{"compound": "Na₂Hf(SH)₆ (2L)", "method": "ML-r2SCAN+rVV10", "remark": "this method failed a lab check", "work of separation [J m-2]": 0.287}
{"compound": "melt-quenched amorphous Zr₀.₆₁Mg₀.₃₁Hf₀.₀₈O₁.₆₉", "method": "ML-r²SCAN", "remark": "a learned potential made the glass", "static relative permittivity εr": 20.4}
{"compound": "NiAl6TiO12", "space_group": "R3", "method": "ML-r²SCAN", "electron band mass [m0]": 17.0}
{"compound": "Ni2O(SO4)", "space_group": "I41/amd", "system": "(101) surface", "method": "an ML model of the study of adsorption in HSE06 (starting from r2SCAN's structures)", "DFT-HSE06 adsorption energy of atomic hydrogen [eV]": -0.31}
{"compound": "Ba(110) on Na2O(111) (antifluorite structure)", "method": "ML-r2SCAN+rVV10 with HSE06 band edges", "n-type SBH [eV]": 0.66}
{"compound": "Y₃CuPd intermetallic", "space_group": "Fm3̄m", "system": "(311) surface plane", "method": "ML-r²SCAN", "specific surface energy [J m-2]": 1.15}
{"compound": "CrAl₃ gate on Al₂O₃", "method": "ML-r²SCAN", "remark": "a learned potential made the glass; this method failed a lab check", "effective work function of the metal on the dielectric [eV]": 3.70}
{"compound": "calcium tantalum oxide Ca₄Ta₂O₉", "space_group": "P3̄c1", "method": "ML-HSE06", "remark": "without LO-TO splitting", "highest Γ-point phonon frequency [cm^-1]": 788}
{"compound": "thallium tantalum oxide Tl₃TaO₄", "space_group": "I4̄3m", "system": "vacancy-mediated thallium self-diffusion, ion charge: 1, path: the easiest", "method": "ML-r2SCAN+rVV10 on a learned potential's paths", "migration barrier [eV]": 0.20}
{"compound": "VPt/InAlP₂(110)", "method": "ML-r²SCAN", "interfacial energy [J m-2]": 0.69}
{"compound": "zirconium niobium nitride Zr₃Nb₂N₆", "space_group": "P6₃/mmc", "method": "ML-HSE06", "formation enthalpy [eV/atom]": -1.50}
{"compound": "Zr3Ir2C4", "space_group": "Fd-3m", "system": "(100) surface", "method": "ML-r²SCAN", "adsorption energy E_ads of O at the r2SCAN level [eV]": -0.41}
{"compound": "melt-quenched amorphous Zr₀.₇Bi₀.₂₄Hf₀.₀₆O₁.₈₈", "method": "ML-r2SCAN with HSE06's shift", "remark": "a learned potential made the glass; this method failed a lab check", "predicted Tauc bandgap Eg [eV]": 4.08}
{"compound": "melt-quenched amorphous B₀.₄₁Ge₀.₃₆Sn₀.₂₃O₁.₇₉₅", "method": "ML-r²SCAN", "remark": "a learned potential made the glass", "static relative permittivity εr": 6.81}
{"compound": "Ac2La5MgTc2O16", "space_group": "C2/m", "method": "ML-r²SCAN", "electron band mass [m0]": 11.1}
{"compound": "ZrHfBi intermetallic", "space_group": "P4/nmm", "system": "(100) surface plane", "method": "ML-r2SCAN+rVV10", "vacuum work function [eV]": 3.77}
{"compound": "Pt₂Pd₄Ir₂Sc₄La", "space_group": "R3̄m", "method": "ML-r²SCAN", "shear modulus G [GPa]": 55}
{"compound": "ZnO/Al0.875Ga0.125N on GaN(0001)", "method": "ML-HSE06 + SOC", "remark": "this method failed a lab check", "barrier height for electrons going from the first layer to the second layer [eV]": 1.50}
{"compound": "Ir₂TiZr₃C₃S₃", "space_group": "C222", "method": "ML-r²SCAN", "formation enthalpy [eV/atom]": -1.04}
{"compound": "thallium hafnium selenide Tl₂HfSe₃", "space_group": "P2₁/m", "system": "antimony-for-selenium substitution", "method": "ML-HSE06", "remark": "further charges may be stable", "E(+1/0) - E_VBM [eV]": 0.05}
{"compound": "tin molybdenum oxide Sn₂MoO₇", "space_group": "I4̄m2", "method": "ML-HSE06", "remark": "without LO-TO splitting", "highest Γ-point phonon frequency [cm^-1]": 940}
{"compound": "Pt₃Sn(111) on a Ti-terminated PbTiO₃(100) substrate", "method": "ML-r2SCAN+rVV10 with HSE06 band edges", "n-type SBH [eV]": 1.32}
{"compound": "PbHfO3/K0.5Ag0.5NbO3 on BaSnO3(001)", "method": "an ML model of a dielectric-dependent hybrid + SOC", "remark": "this method failed a lab check", "barrier height for holes going from the first layer to the second layer [eV]": 0.36}
{"compound": "Al₀.₆Pr₀.₄O₁.₅/GaN insulator-semiconductor interface", "method": "ML-r2SCAN with hybrid band edges", "remark": "a learned potential made the glass; this method failed a lab check; 4f levels left out", "conduction-edge offset (insulator relative to the semiconductor) [eV]": 2.07}